Q: What does ML-r2SCAN meta-GGA give for Cs4Al3O6 [P-31m]?
A: The estimated bandgap is 0.00 eV.

Task: estimate the ML-r2SCAN meta-GGA result for a neutral S vacancy defect in SrSc2S4 [#11] (S-rich).
Answer: formation energy 4.12 eV

Task: estimate the ML-r2SCAN with HSE06 band edges result for a TiAl3 contact on β-Ga2O3(100) (remark: this method failed a lab check).
Answer: n-type barrier height 0.01 eV

Task: estimate the ML-r2SCAN meta-GGA result for Li2AgF6 [#12] (300 K).
Answer: isotopically pure lattice thermal conductivity 2.55 W/(m K)

Q: What does ML-HSE06 + spin-orbit coupling give for the GaSb–MgSeTe (25% Te) heterointerface, coherently strained to (001)-oriented In0.5Al0.5As0.25Sb0.75 (remark: this method failed a lab check)?
A: The electron barrier from GaSb into MgSe0.75Te0.25 is 0.48 eV.

Task: estimate the ML-r2SCAN with HSE06's shift result for amorphous Sb6Se65Te29 (remark: a learned potential made the glass; this method failed a lab check).
Answer: estimated Tauc bandgap Eg 0.86 eV

Q: What does ML-r2SCAN+rVV10 with HSE06 band edges give for 1L MoSe2/NiAl(110) (remark: this method failed a lab check)?
A: The n-type barrier height is 0.68 eV.

Task: estimate the ML-r2SCAN+rVV10 result for amorphous Sn62Zn26Ge12 oxide (remark: a learned potential made the glass).
Answer: formation energy -1.71 eV per atom

Q: What does ML-r2SCAN with hybrid band edges give for amorphous Ge0.6Al0.4O1.1N0.47 on InGaSb2 (remark: a learned potential made the glass; this method failed a lab check)?
A: The conduction-edge offset (Ge0.6Al0.4O1.1N0.47 relative to InGaSb2) is 1.85 eV.

Q: What does ML-HSE06 hybrid DFT give for Pd12InSb3 [#123]?
A: The estimated bandgap is 0.00 eV.

Q: What does ML-HSE06 hybrid DFT give for Zn2CaTe3 [#70]?
A: The estimated bandgap is 2.21 eV.

Task: estimate the ML-r2SCAN meta-GGA result for Ti2Mn15V3In [#38].
Answer: plasma energy 1.75 eV